Surrogate-model predictions

* hexagonal tungsten carbide (11-20)/monoclinic molybdenum dioxide (10-1) interface: ML-estimated r2SCAN+rVV10 work of separation 4.65 J/m2
* cubic cesium hexachlorostannate (110)/tetragonal lanthanum oxyfluoride (100) interface: ML-estimated r2SCAN+rVV10 work of separation 0.26 J/m2
* Fm-3m Pb(111) on Pca21 PtGeSe(010): ML-estimated r2SCAN+rVV10 (remark: this method failed a lab check: work of separation) work of separation 0.92 J/m2
* orthorhombic strontium pyroniobate (010)/cubic TiPtGe(100) interface: ML-estimated r2SCAN+rVV10 work of separation 0.86 J/m2
* tetragonal tantalum dioxide (100)/orthorhombic Zr3AlN(001) interface: ML-estimated r2SCAN+rVV10 work of separation 1.94 J/m2
* cubic PdGa(111)/orthorhombic hafnium pentatelluride (010) interface: ML-estimated r2SCAN+rVV10 work of separation 1.05 J/m2
* Cmc21 HfGeTe4(010) on P63/mmc GaS(0001): ML-estimated r2SCAN+rVV10 work of separation 0.15 J/m2
* iridium(111) deposited on nickel monosilicide (111): ML-estimated r2SCAN+rVV10 (remark: this method has passed no lab check, and failed one on pairs that react) work of separation 4.37 J/m2
* cubic molybdenum(110)/tetragonal InGaAs2(112) [zincblende (110)] interface: ML-estimated r2SCAN+rVV10 (remark: this method failed a lab check: work of separation) work of separation 2.45 J/m2
* orthorhombic chromium monoboride (010)/cubic Cu3Au(100) interface: ML-estimated r2SCAN+rVV10 work of separation 3.81 J/m2
* tetragonal dititanium nitride (110)/hexagonal titanium(10-10) interface: ML-estimated r2SCAN+rVV10 work of separation 4.56 J/m2
* orthorhombic titanium monoboride (001)/cubic indium arsenide (100) interface: ML-estimated r2SCAN+rVV10 (remark: this method failed a lab check: work of separation) work of separation 2.74 J/m2